{"compound": "Nb2HfN2(110)", "space_group": "Immm", "method": "ML-RPBE", "OH adsorption energy (RPBE) [eV]": -1.56}
{"compound": "Sn15Cu48Ir", "space_group": "Fmm2", "method": "ML-r2SCAN", "G-modulus [GPa]": 44.9}
{"compound": "SnCa2O4", "space_group": "Pbam", "system": "hydrogen-for-oxygen substitution (H_O), in the growth that favours it most", "method": "ML-r²SCAN with HSE06 band edges", "remark": "further charges may be stable", "formation energy with the Fermi level at midgap [eV]": 0.60}
{"compound": "La4Ga2O", "space_group": "I4/mmm", "system": "(114) surface", "method": "ML-r²SCAN+rVV10", "vacuum work function [eV]": 2.79}
{"compound": "Fm-3m Pt(100) on Imma Ca3GeO(121)", "method": "ML-r²SCAN+rVV10 with HSE06 band edges", "remark": "this method failed a lab check", "n-type SBH [eV]": 0.83}
{"compound": "Ga2GeO5", "space_group": "C2/m", "method": "ML-r2SCAN", "remark": "without LO-TO splitting", "ω_max(Γ) [1/cm]": 866}
{"compound": "HfZrIr6", "space_group": "P4/mmm", "system": "neutral Zr vacancy, Zr-rich", "method": "ML-r2SCAN", "formation energy [eV]": 6.06}
{"compound": "a-Si0.52Sr0.35Al0.13O1.58", "method": "an ML model of a learned potential", "mass density ρm [g/cm3]": 3.21}
{"compound": "a-Se0.42Ge0.29S0.29", "method": "ML-r²SCAN with HSE06's shift", "remark": "a learned potential made the glass; this method failed a lab check", "estimated Tauc band gap [eV]": 1.89}
{"compound": "Ga2CuPd4Ni", "space_group": "P63/mmc", "method": "ML-r2SCAN", "G-modulus [GPa]": 51}
{"compound": "SnRu2Y2", "space_group": "Immm", "method": "ML-r2SCAN", "ωp [eV]": 3.67}
{"compound": "In0.5625Al0.1875Ga0.25As–In0.125Al0.875As0.5625Sb0.4375 heterointerface (substrate: InAs(001))", "method": "ML-HSE06+SOC", "remark": "this method failed a lab check", "CBO (second layer − the first layer) [eV]": 0.85}
{"compound": "R-3m Pt3Te4(0001) on C2221 Y3TaO7(110)", "method": "ML-r²SCAN+rVV10 with HSE06 band edges", "remark": "this method failed a lab check", "n-type SBH [eV]": 2.26}
{"compound": "Ni3P(101) [I-4]/BeS(110) [F-43m] Schottky contact", "method": "ML-r²SCAN+rVV10 with HSE06 band edges", "remark": "this method failed a lab check", "n-type SBH [eV]": 1.80}
{"compound": "AgHgSeI", "space_group": "Pmma", "system": "Ag migration by the interstitial mechanism, charge: 1, path: the easiest", "method": "ML-r²SCAN+rVV10 on a learned potential's paths", "diffusion barrier [eV]": 0.10}
{"compound": "Sc2Tb4O9", "space_group": "P21/c", "method": "ML-r2SCAN", "κL (avg., isotopically pure, 300 K, r2SCAN-BTE) [W m-1 K-1]": 2.19}
{"compound": "V(110) [Im-3m]/NbB(010) [Cmcm] stack, lattice match 2", "method": "ML-r²SCAN+rVV10", "remark": "this method failed a lab check", "interfacial work of separation [J m⁻²]": 5.15}
{"compound": "GdRb3I6", "space_group": "C2", "method": "ML-r²SCAN+rVV10", "valence-band hole effective mass [m₀]": 3.8}
{"compound": "B16H20Cl2CuN4O10", "space_group": "P-1", "method": "ML-r²SCAN+rVV10", "valence-band hole effective mass [m₀]": 18.3}
{"compound": "Ge2SeS", "space_group": "Pmc21", "system": "gallium-for-germanium substitution (Ga_Ge)", "method": "ML-DD-RSH-CAM", "remark": "further charges may be stable", "(+1/0) defect level above the top of the valence band [eV]": 0.53}
{"compound": "CaAl2ThO6", "space_group": "Pmc21", "method": "ML-HSE06", "estimated E_gap [eV]": 6.42}
{"compound": "C2H7N4O5PZn", "space_group": "P21/c", "method": "ML-r²SCAN+rVV10", "conduction-band effective mass [m₀]": 5.9}
{"compound": "Rb2SeS4", "space_group": "P21/c", "method": "ML-r²SCANh", "ion-clamped dielectric constant": 3.61}
{"compound": "Cs3SbSe4", "space_group": "Pnma", "method": "ML-r²SCAN+rVV10", "valence-band hole effective mass [m₀]": 4.2}
{"compound": "Tl3ZrSb3S8", "space_group": "R-3m", "system": "(0001) surface", "method": "ML-r²SCAN+rVV10", "ionization potential (IP) [eV]": 4.19}
{"compound": "Zn4MgS5", "space_group": "P3m1", "system": "manganese-for-zinc substitution (Mn_Zn)", "method": "ML-r²SCAN with HSE06 band edges", "remark": "further charges may be stable", "(+1/0) defect level above the top of the valence band [eV]": 0.27}
{"compound": "Ti3Be2O8(310)", "space_group": "C2/m", "system": "from the bulk band edges", "method": "ML-r2SCAN", "ionization potential (IP) [eV]": 7.57}
{"compound": "Sn3Sc4(211)", "space_group": "I-43d", "method": "an ML model of the study of adsorption in HSE06 (starting from r²SCAN's structures)", "Ead of O using HSE06 [eV]": -3.14}
{"compound": "Ni4Cu3La4LiAs8", "space_group": "I-4m2", "system": "Cu–As exchange defect, charge: 0", "method": "ML-r2SCAN", "swap energy ΔE_swap for two nearby atoms [eV]": 1.73}
{"compound": "V5Ba5O14", "space_group": "P1", "system": "at 300 K", "method": "ML-r²SCAN+U", "isotope-pure lattice thermal conductivity (LTC) [W m-1 K-1]": 2.12}
{"compound": "amorphous Ag34Al26Zn21Te19 oxide", "method": "ML-r²SCAN+rVV10", "remark": "a learned potential made the glass", "material density [g/cm3]": 5.59}
{"compound": "Ga3In2As3S3(100)", "space_group": "P21", "method": "ML-r2SCAN", "ionization potential (IP) [eV]": 5.84}